## LaZr3Pd8O13 (Im-3)
ML-r2SCAN results
predicted band gap: 0.0 eV

## O-terminated diamond(111) contacted by Ta2Si
ML-r²SCAN with HSE06 band edges results
remark: this method failed a lab check
electron barrier: 3.2 eV

## Th2Co17 (I-4m2)
ML-r2SCAN results
bulk modulus: 165 GPa

## Sb(0001) (R-3m) on top of AgTcO4(001) (I41/a)
ML-r²SCAN+rVV10 results
remark: this method failed a lab check
work of separation: 0.4 J/m²

## Cd(0001) on tetragonal zirconia-structured ZrO2(101)
ML-r²SCAN+rVV10 with HSE06 band edges results
electron barrier: 1.2 eV

## EuZnSi (P63/mmc)
ML-r2SCAN results
energy of formation: -0.6 eV per atom

## Cmcm CrB(010) on P-3m1 PtS2(0001)
ML-r²SCAN+rVV10 with HSE06 band edges results
remark: this method failed a lab check
electron barrier: 0.6 eV

## HfTiCo2O7 (Cmcm)
ML-r²SCAN+U+rVV10 results
bulk modulus: 241 GPa

## Na3Tm2InSe6 (C2/m), tin substituting for indium (SnIn)
ML-DD-RSH-CAM results
remark: further charges may be stable; 4f levels left out
transition level above valence band (+1/0): 1.5 eV

## FeP2(010) (Pnnm) on top of Cu2O(111) (Pn-3m)
ML-r²SCAN+rVV10 with HSE06 band edges results
valence offset (film less substrate): -0.2 eV

## InGaP2(110) contacted by Ti3Pt5
ML-r2SCAN results
interface energy: 0.7 J/m²

## Si(111) contacted by CaMg2
ML-r²SCAN with HSE06 band edges results
remark: this method failed a lab check
electron barrier: 0.4 eV

## Zn3In3Ga8 (Immm), Ga and In on each other's sites, charge: 0
ML-r2SCAN results
energy to exchange two nearby atoms: 0.0 eV

## Mg2Zr2SiSn3O11 (C2/m)
ML-r²SCAN, quasi-harmonic to first order results
mean linear thermal expansion at 300 K by r2SCAN: 7 10⁻⁶/K

## Na3Ni2PtO6 (C2/m)
ML-r²SCAN+U results
shear modulus: 63 GPa

## SrY2O4(101) (Pnma) on top of MoTe2(0001) (P63/mmc)
ML-r²SCAN+rVV10 with HSE06 band edges results
valence offset (film less substrate): -1.4 eV

## amorphous Si37Sr31Sc21Mg11 oxide
ML-r2SCAN results
remark: a learned potential made the glass
predicted gap with tail states: 4.3 eV

## Na(110) on ZnO(10−10) (wurtzite structure)
ML-r²SCAN+rVV10 results
remark: this method failed a lab check
work of separation: 1.0 J/m²

## Sr7Fe7Bi17Sb (R-3m)
ML-r²SCAN+rVV10 results
plasma frequency: 2.6 eV

## Sb3Te2Se2(2 0 1) (C2/m)
ML-r²SCAN+rVV10 results
work function: 4.3 eV

## RaSi6Ge7P6 (P21/c)
ML-r²SCANh results
remark: without LO-TO splitting
top optical phonon: 481 cm⁻¹

## Pnma SrZrO3(001) on Pnma CaTiO3(010)
ML-r²SCAN+rVV10 results
remark: this method failed a lab check
work of separation: 2.5 J/m²

## MgGaAlTe3Se (P1)
ML-r²SCAN+rVV10 results
predicted band gap: 2.0 eV

## 1L MoTe2 contacted by TaS2
ML-r²SCAN+rVV10 with HSE06 band edges results
remark: this method failed a lab check
electron barrier: 1.4 eV

## BaCaO2(1 0 1) (Pnma)
ML-r2SCAN results
surface energy: 0.8 J/m²

## Li2CdSnS4 (Pmn21), Sb on Sn's site, in the growth that favours it most
ML-r²SCAN with HSE06 band edges results
remark: further charges may be stable
formation energy with Fermi level in mid gap: 0.4 eV

## SrZrO3/KTaO3 heterostructure on Ba0.5Pb0.5Zr0.5Ge0.5O3(001)
an ML model of a dielectric-dependent hybrid with spin–orbit coupling results
remark: this method failed a lab check
electron barrier from the first layer into the second: -1.9 eV

## Cs4WS5 (P21), (10-1) surface
an ML model of the study of adsorption in HSE06+D4 (starting from r²SCAN's structures) results
adsorption energy of CO by HSE06+D4: -0.5 eV

## Gd4TiSi3AuO3 (R-3m)
an ML model of an optimally tuned hybrid with spin-orbit coupling results
predicted band gap: 0.4 eV

## 1L GeS contacted by Ru(0001)
ML-r²SCAN+rVV10 results
unrelaxed work of separation: 2.5 J/m²

## Mg3HfZr3(11-20) (P63/m)
ML-r2SCAN results
adsorption energy of H by r2SCAN: -1.0 eV

## Ba2CaB6O12 (R-3)
ML-r2SCAN results
remark: without LO-TO splitting
top optical phonon: 1532 cm⁻¹